Properties predicted by machine learning for real and hypothetical materials (not simulated directly).

When LaRhGa11 (space group C2/m) is calculated with ML-r²SCAN, the reflectance at a wavelength of 550 nm is 73 %.

We ran ML-r²SCAN + SOC on orthorhombic ThCe2Ca3P6 (space group Pmn2_1) and found that its spin-orbit-induced spin splitting in the valence band is 0.3 meV.

We ran ML-r²SCAN on monoclinic Cu2PdGa8 (space group C2/m) and found that its daylight transmission at 10 nm thickness is 14 %.

We ran ML-r²SCAN on CuPd9Zn2 (space group P4/mmm) and found that its E_coh (SOC) is 3.9 eV/atom.